| formula | space group | method | shear modulus [GPa] |
|---|---|---|---|
| hexagonal AgGa3Nb2Y3 | P-62m, No. 189 | ML-r²SCAN | 46.1 |
| rhombohedral C4CoIr3 | R3, No. 146 | ML-r²SCAN | 120 |
| hexagonal CoGa5La2 | P-6, No. 174 | ML-r²SCAN | 45.9 |
| orthorhombic GaHfN | Cmcm, No. 63 | ML-r²SCAN | 84 |